Properties predicted by machine learning (not calculations).

amorphous Si21.1Zr12.4Ca6.4O33.7N26.5 / ML-r2SCAN+rVV10 (remark: a learned potential made the glass) / formation energy -2.4 eV/atom
amorphous Sn44Zr37In19 oxide / ML-r2SCAN+rVV10 (remark: a learned potential made the glass) / formation energy -2.5 eV/atom
amorphous Y32.2In12.5O31.5N23.8 / ML-r2SCAN+rVV10 (remark: a learned potential made the glass) / formation energy -2.4 eV/atom
amorphous Ti11.8Bi9.4Ta7La6.6O65.2 / ML-r2SCAN+rVV10 (remark: a learned potential made the glass) / formation energy -2.9 eV/atom
amorphous Ta14.6Al14Hf4.7O66.8 / ML-r2SCAN+rVV10 (remark: a learned potential made the glass) / formation energy -3.2 eV/atom
a-Ba–Si–O–N (29.5 at.% Ba, 18.1 at.% Si, 25.7 at.% O and 26.7 at.% N) / ML-r2SCAN+rVV10 (remark: a learned potential made the glass) / formation energy -2.1 eV/atom
tungsten-lead-boron glass (59 at.% W, 6 at.% Pb and 35 at.% B) / ML-r2SCAN (remark: a learned potential made the glass) / formation energy 0.2 eV/atom
amorphous Ca63C37 at 2.449 g/cm³ / ML-r2SCAN+rVV10 (remark: a learned potential made the glass) / formation energy 0.0 eV/atom
amorphous Al82Ta18 oxide / ML-r2SCAN+rVV10 (remark: a learned potential made the glass) / formation energy -3.2 eV/atom
amorphous SiN0.053 (ρ = 2.897 g/cm³) / ML-r2SCAN+rVV10 (remark: a learned potential made the glass) / formation energy 0.2 eV/atom
amorphous Al11W8.7Hf7.7Te4.8O67.7 / ML-r2SCAN+rVV10 (remark: a learned potential made the glass) / formation energy -2.7 eV/atom
amorphous germanium-arsenic-selenium (25 at.% Ge, 21 at.% As and 54 at.% Se) / ML-r2SCAN+rVV10 (remark: a learned potential made the glass) / formation energy -0.1 eV/atom